Crystal & Symmetry & Case & Theory & Remark & Result \\
\hline
Ga4MnY(001) slab & Pmma, No. 51 & - & ML-r2SCAN meta-GGA & - & WF 3.8 eV \\
ThO$_{2}$(111)–Au(111) interface & - & - & ML-r2SCAN+rVV10 & this method failed a lab check & work of separation 0.8 J/m2 \\
amorphous Al$_{2}$O$_{3}$–Lu$_{2}$O$_{3}$ (69 mol% Al$_{2}$O$_{3}$, 31 mol% Lu$_{2}$O$_{3}$) & - & - & ML-r2SCAN+rVV10 & a learned potential made the glass & elastic modulus 133 GPa \\
In$_{2}$Pd$_{3}$Zr & P4/mmm, no. 123 & - & ML-r2SCAN meta-GGA & - & elastic shear modulus 39 GPa \\
NiCu$_{3}$Ga$_{4}$F$_{20}$ & Pccm, no. 49 & - & ML-r2SCAN+U and HSE06 & - & electronic part of the relative permittivity (ε$_{el}$) 2.2 \\
VNi3 on AlGaN2(000-1) & - & - & ML-r2SCAN meta-GGA & - & energy per unit interface area 2.0 J/m2 \\
MgCl$_{2}$(0001) covered by Zn$_{3}$P$_{2}$(001) & - & - & ML-r2SCAN+rVV10 & this method failed a lab check & work of separation 0.2 J/m2 \\
Al$_{2}$Ca$_{2}$O$_{5}$ & Ima2, no. 46 & substitutional C impurity at the Al site & ML-r2SCAN with HSE06 band edges & further charges may be stable & (0/-) thermodynamic transition level above the valence band edge 3.8 eV \\
SrRh2O6 & P-31m & (11-22) surface, from the bulk band edges & ML-r2SCAN meta-GGA & - & ionization potential 5.7 eV \\
YMgIn3HgSe2S6 & P-1 & - & ML-r2SCAN meta-GGA & - & Tr(κ$_{L}$)/3 of the isotopically pure material at 300 K (BTE, r2SCAN functional) 1.2 W m⁻¹ K⁻¹ \\
ZnGeO$_{3}$ & R$\bar{3}$, no. 148 & substitutional Li impurity at the Zn site & ML-r2SCAN with HSE06 band edges & further charges may be stable & (0/-) thermodynamic transition level above the valence band edge 0.9 eV \\
Pm-3m Ni3Si(110) on Fm-3m BaO(100) & - & - & ML-r2SCAN+rVV10 with HSE06 band edges & this method failed a lab check & electron injection barrier 0.7 eV \\
Be$_{2}$CuAs$_{4}$Pd$_{2}$O$_{12}$ & P3, no. 143 & - & ML-r2SCAN+U & - & elastic shear modulus 28 GPa \\
(21$\bar{3}$0)-oriented VHfCAs surface & P6$_{3}$mc, no. 186 & - & ML-r2SCAN meta-GGA & - & E$_{ads}$(Cl) from r2SCAN -2.4 eV \\
1L WS$_{2}$/RuAl(110) interface & - & - & ML-r2SCAN+rVV10 with HSE06 band edges & this method failed a lab check & electron injection barrier 0.8 eV \\
C$_{10}$H$_{12}$O$_{4}$S & P2$_{1}$, no. 4 & - & ML-GW (G0W0 from r2SCAN) & - & predicted E$_{gap}$ 6.7 eV \\
(101)-oriented Ruddlesden-Popper Zr$_{3}$Ba$_{4}$S$_{10}$ surface & I4/mmm, no. 139 & - & ML-r2SCAN+rVV10 & - & ionization potential 4.8 eV \\
interface of In$_{0.3125}$Ga$_{0.6875}$As$_{0.5625}$Sb$_{0.4375}$ with In$_{0.25}$Al$_{0.75}$As$_{0.9375}$P$_{0.0625}$ grown on GaAs(001) & - & - & ML-HSE06 + SOC & this method failed a lab check & valence-band edge of In$_{0.3125}$Ga$_{0.6875}$As$_{0.5625}$Sb$_{0.4375}$ above that of In$_{0.25}$Al$_{0.75}$As$_{0.9375}$P$_{0.0625}$ 1.1 eV \\
In$_{10}$AlY$_{2}$C$_{4}$ & I4, no. 79 & Y_C–C_Y double antisite, charge: 0 & ML-r2SCAN meta-GGA & - & ΔE for site exchange of a nearby atom pair 3.6 eV \\
Ru(10$\bar{1}$0)/AgAlS$_{2}$(110) & - & - & ML-r2SCAN+rVV10 with HSE06 band edges & this method failed a lab check & electron injection barrier 1.2 eV \\
amorphous (Al$_{2}$O$_{3}$)$_{0.41}$(Y$_{2}$O$_{3}$)$_{0.299}$(SiO$_{2}$)$_{0.291}$ & - & - & ML-HSE06 hybrid DFT & a learned potential made the glass & predicted E$_{g}$ including tail states 5.4 eV \\
Zn$_{4}$Cd$_{4}$Mg$_{8}$OS$_{15}$ & Pmn2$_{1}$, no. 31 & at 300 K & ML-r2SCAN meta-GGA & - & lattice thermal conductivity without isotope scattering 7 W m⁻¹ K⁻¹ \\
NbCr$_{2}$/CdSe(10$\bar{1}$0) interface & - & - & ML-r2SCAN meta-GGA & - & energy per unit interface area 0.7 J/m2 \\
ZrAg & Pnma & - & ML-r2SCAN meta-GGA & - & ħω_p 3.0 eV \\
AlMg$_{2}$AgSe$_{4}$ & I$\bar{4}$2m, no. 121 & substitutional Mn impurity at the Mg site & ML-r2SCAN+rVV10 with HSE06 band edges & further charges may be stable & (0/-) thermodynamic transition level above the valence band edge 3.2 eV \\
ScAl$_{3}$(100)/Sr$_{3}$V$_{2}$O$_{8}$(0001) & - & - & ML-r2SCAN+rVV10 with HSE06 band edges & this method failed a lab check & electron injection barrier 0.5 eV \\
SiTe$_{2}$ & I$\bar{4}$3m, no. 217 & interstitial Te & ML-r2SCAN with HSE06 band edges & further charges may be stable & (+/0) thermodynamic transition level above the valence band edge 0.4 eV \\
SnTa(PO4)3 & R3c & - & ML-r2SCAN meta-GGA & - & ΔH$_{f}$ -2.5 eV/atom \\
MnSrN$_{3}$ & Cmcm, no. 63 & - & ML-r2SCAN meta-GGA & - & predicted E$_{gap}$ 0.0 eV \\
TiCaTeO$_{6}$ & Pna2$_{1}$, no. 33 & - & ML-r2SCAN+rVV10 & - & elastic shear modulus 80 GPa \\
C$_{9}$H$_{13}$NO$_{3}$Se$_{2}$ & Pmn2$_{1}$, no. 31 & - & ML-r2SCAN+rVV10 & - & ΔH$_{f}$ -0.2 eV/atom \\
TiMnCa$_{2}$O$_{6}$ & P2$_{1}$/c, no. 14 & - & ML-r2SCAN+U and HSE06 & - & electronic part of the relative permittivity (ε$_{el}$) 5.6 \\